At the ML-DFT (r2SCAN) level, monoclinic Bi₂(SO₄)₃ (bismuth(III) sulfate) (C2/c) (remark: without LO-TO splitting) shows a maximum zone-center phonon frequency (no LO-TO splitting) of 1240 cm^-1.

At the ML-r2SCAN+rVV10 level, BaMgSe2 (Pnma) (remark: without LO-TO splitting) shows a maximum zone-center phonon frequency (no LO-TO splitting) of 323 cm^-1.

According to ML-DFT (r2SCAN), AlSnGeIrRu (I4/mmm) (remark: without LO-TO splitting) has a maximum zone-center phonon frequency (no LO-TO splitting) of 345 cm^-1.

According to ML-HSE06+D3, rhombohedral Al₂AsP (R3m) (remark: without LO-TO splitting) has a maximum zone-center phonon frequency (no LO-TO splitting) of 447 cm^-1.

At the ML-r2SCAN+rVV10 level, tetragonal CoTaSe₂ (P4̄m2) (remark: without LO-TO splitting) shows a maximum zone-center phonon frequency (no LO-TO splitting) of 291 cm^-1.

At the ML-r2SCAN+rVV10 level, orthorhombic MnThSe₃ (Cmcm) (remark: without LO-TO splitting) shows a maximum zone-center phonon frequency (no LO-TO splitting) of 238 cm^-1.

At the ML-DFT (r2SCAN) level, tetragonal SrCu₂Ge₂ (I4/mmm) (remark: without LO-TO splitting) shows a maximum zone-center phonon frequency (no LO-TO splitting) of 210 cm^-1.

At the ML-r2SCAN+U level, orthorhombic SiAsO₄ (Cccm) (remark: without LO-TO splitting) shows a maximum zone-center phonon frequency (no LO-TO splitting) of 1159 cm^-1.